Estimates, from a fitted model

Columns: ML-estimated volume per atom [Å³]; ML-estimated coefficient of linear thermal expansion [ppm/K]; ML-estimated Debye temperature [K]; ML-estimated thermal conductivity [W m⁻¹ K⁻¹]
C₃Te₄: 25.5, 20.5, 139, 2.55
FHKO₄PSn: 14.30, 20.9, 284, 1.09
AgPt2: 15.50, 10.3, 255, 57
TmTiNbO₆ (Pnma): 11.83, 7.8, 488, 2.00
Mo₂Nd₂O₉: 13.83, 9.6, 362, 2.40
ClH₅O₅: 10.20, 42.4, 289, 1.35
ErPtMnAs2: 18.71, 12.5, 217, 4.60
Ca₂YbReN₆ (P2₁/c): 13.82, 8.9, 379, 4.99
Cu2.81Zn0.19SbS4 (I-42m): 19.77, 9.7, 295, 2.77
As₃Na₆NbTe: 26.5, 26.8, 224, 1.16
AuS2O5: 15.64, 22.5, 182, 2.55
Zn₃H₁₆C₃Te₄N₂O₁₄: 11.63, 23.1, 258, 0.88
AlAgGe: 18.06, 16.6, 298, 9.5
Cs₃CoSnI₄Cl₃: 38.9, 28.7, 123, 0.362
ordered S₄.₅Se₁.₅Bi: 24.9, 18.3, 182, 0.98
Er₂Ga₈Ru: 17.95, 15.0, 304, 24.4
CsNaPt₂S₄O₁₆: 14.36, 19.0, 275, 2.32
Mn₂AsHS₅ (Pnnm): 20.1, 15.6, 267, 1.77
B₅CaO₈F: 9.95, 10.9, 656, 3.55
S12Se3Yb2: 24.8, 19.1, 184, 1.50
Mo3PSe8: 21.3, 9.9, 226, 10.9
LiOsAsO₅: 11.65, 10.1, 386, 4.42
Sr3Sb4Au4: 26.2, 17.6, 193, 1.33
Dy2Fe3Si3Te12: 27.9, 13.6, 184, 0.82
Bi₀.₉₈Sb₀.₀₂I (C2/m): 39.4, 28.8, 102, 0.64
Pt₃Ag₂: 15.58, 10.8, 259, 75
Ce₂Rb₅F₂₁: 17.46, 26.5, 198, 1.29
SmAgS₂: 22.3, 13.4, 242, 0.94
CdBH₁₀C₂: 9.81, 27.8, 263, 1.21
Zr54N17: 18.19, 7.2, 333, 13.8
Li₂MgH₄: 9.72, 22.9, 744, 6.2
YRh₂Sn (Fm-3m): 17.79, 11.9, 297, 30.2